Machine-learning estimates, not calculations

surrogate r2SCAN+rVV10 predicts that ZnGeAs2(110) covered by Co2MnGe(111) (remark: this method failed a lab check: work of separation) has a separation work of 2.6 J m⁻².
surrogate r2SCAN+rVV10 predicts that TbTe(100) covered by Ni3P(100) has a separation work of 2.2 J m⁻².
surrogate r2SCAN+rVV10 gives P312 SrGeTeO6(0001) on Fd-3m Si(111) a separation work of 0.5 J m⁻².
surrogate r2SCAN+rVV10 gives tetragonal HfO2(101) covered by SbI3(0001) a separation work of 0.3 J m⁻².
surrogate r2SCAN+rVV10 gives Rh(100) covered by TaSb2(10-1) a separation work of 3 J m⁻².
surrogate r2SCAN+rVV10 gives ferroelectric orthorhombic HfO2(100) covered by Nb5Si3(100) (remark: this method failed a lab check: work of separation) a separation work of 2.1 J m⁻².
surrogate r2SCAN+rVV10 gives hexagonal La(0001) covered by Zr(10-11) a separation work of 2.4 J m⁻².
surrogate r2SCAN+rVV10 predicts that BP(110) covered by Ca4As2O(101) has a separation work of 1 J m⁻².
surrogate r2SCAN+rVV10 gives I4/mmm Ca4Bi2O(001) on P213 ZrOS(110) a separation work of 0.7 J m⁻².
surrogate r2SCAN+rVV10 predicts that Pm-3n V3Si(100) on Fd-3m LaPt2(110) has a separation work of 3.2 J m⁻².
surrogate r2SCAN+rVV10 gives Fd-3m YRh2(110) on Pm-3m TbHg(110) a separation work of 3.3 J m⁻².
surrogate r2SCAN+rVV10 gives GaF3(01-12) covered by LiTa3O8(010) a separation work of 1.1 J m⁻².
surrogate r2SCAN+rVV10 predicts that Pm-3m RuAl(110) on I-43m Pd16S7(110) has a separation work of 3.3 J m⁻².
surrogate r2SCAN+rVV10 gives ThP(100) covered by TaMoN(001) a separation work of 1.3 J m⁻².
surrogate r2SCAN+rVV10 gives V(110) on Ti-ended Ti2AlN(0001) (211 MAX structure) (remark: this method has passed no lab check, and failed one on pairs that react) an ideal work of separation (W_sep) of 5.1 J m⁻².
surrogate r2SCAN+rVV10 predicts that ThSiO4(100) covered by Sb(01-15) (remark: this method failed a lab check: work of separation) has a separation work of 0.4 J m⁻².
surrogate r2SCAN+rVV10 predicts that MoB(112) (α-MoB type) with an Ir(111) overlayer (remark: this method has passed no lab check, and failed one on pairs that react) has an ideal work of separation (W_sep) of 5 J m⁻².
surrogate r2SCAN+rVV10 predicts that CuAlS2(101) covered by Ag2GeS3(100) has a separation work of 0.4 J m⁻².
surrogate r2SCAN+rVV10 predicts that MoSi2(101) covered by Mo(110) has a separation work of 4.4 J m⁻².
surrogate r2SCAN+rVV10 predicts that RbMnF3(100) covered by orthorhombic BaTiO3(010) has a separation work of 1.2 J m⁻².
surrogate r2SCAN+rVV10 gives YPO4(100) (zircon type) with an AgMg(110) overlayer (remark: this method failed a lab check: a work of adhesion's change between two substrates) an ideal work of separation (W_sep) of 0.7 J m⁻².
surrogate r2SCAN+rVV10 predicts that Fm-3m Pt(111) on R-3c NdAlO3(0001) (remark: this method failed a lab check: work of separation) has a separation work of 1.1 J m⁻².
surrogate r2SCAN+rVV10 predicts that LiYF4(112) (scheelite type) with a Sr(111) overlayer (remark: this method failed a lab check: a work of adhesion's change between two substrates) has an ideal work of separation (W_sep) of 0.5 J m⁻².
surrogate r2SCAN+rVV10 predicts that NaCl(001) (rock salt type) with a Mg(0001) overlayer (remark: this method failed a lab check: a work of adhesion's change between two substrates) has an ideal work of separation (W_sep) of 0.2 J m⁻².
surrogate r2SCAN+rVV10 predicts that TiSi2(010) (C54 structure) with a Pb(111) overlayer (remark: this method has passed no lab check, and failed one on pairs that react) has an ideal work of separation (W_sep) of 1.3 J m⁻².
surrogate r2SCAN+rVV10 predicts that c-BN(110) covered by Ag2MoO4(110) has a separation work of 1 J m⁻².
surrogate r2SCAN+rVV10 gives P63/mcm Zr5Al3C(10-10) on Pm-3m CuAu3(110) a separation work of 3.5 J m⁻².
surrogate r2SCAN+rVV10 gives Ac(100) covered by Ni2In3(01-11) a separation work of 2 J m⁻².
surrogate r2SCAN+rVV10 predicts that P-3m1 CaI2(0001) on Pnma GeSe(001) has a separation work of 0.2 J m⁻².
surrogate r2SCAN+rVV10 predicts that K2PtCl6(110) covered by LaPt2(110) (remark: this method failed a lab check: work of separation) has a separation work of 2 J m⁻².
surrogate r2SCAN+rVV10 predicts that C2/m NbAs2(001) on P63/mmc WSe2(0001) (remark: this method failed a lab check: work of separation) has a separation work of 0.8 J m⁻².
surrogate r2SCAN+rVV10 predicts that CdBr2(0001) covered by In(001) (remark: this method failed a lab check: work of separation) has a separation work of 0.2 J m⁻².